Estimates, from a fitted model

compound | ML-estimated θ_D [kelvin]
YSi3.53Os0.47 = 447
Ba2C = 132
Cu0.9Ag0.1 = 319
Al21Ni6S13 = 442
K6Ba3Sn5S12Se4 = 185
Ba0.7Sr0.3Pb3 (P63/mmc) = 128
SrMo2Ga2N = 333
ScNbTi = 290
cubic HoInIr (F-43m, No. 216) = 210
Cd0.9Ba0.1Cr2Se4 = 231
PrNiO4 = 418
SmIr2B2 = 275
Cr0.89Ru0.11 = 536
BaAl3 = 322
KCuSn2 = 197
Pr3Nb2S2N5 = 399
SnYCo2 = 340
CeB3Rh = 455
CeCr0.7Rh0.3Ge3 = 267
NiSbS3 = 250
AlZn = 351
LaCaPO = 341
V7Si = 495
orthorhombic ScFeSi (Pnma, No. 62) = 467
Mn2CuP2O8 = 444
GdAlRu2C = 322
Cu0.7Ir0.3 = 337
K2SnH2Br4O = 144
Mg2Mo3N = 390
DyCr2 = 267
VGa = 444
hexagonal Li3P5Sc (P6_3/mcm, No. 193) = 456